Machine-learning estimates, not calculations

ML-r²SCAN+rVV10 predicts that Fd-3m ScNi2(111) on P4/mbm YB4(100) has a separation work of 3.4 J/m^2. ML-r²SCAN+rVV10 gives P-6m2 MoP(10-11) on Fm-3m La(111) a separation work of 3.15 J/m^2.